crystal	symmetry	method	energy separation of the spin-split conduction bands [meV]
ClFr	Pm-3m, No. 221	ML-r²SCAN+SOC	0
PdPoRb2	Fm-3m, No. 225	ML-r²SCAN+SOC	0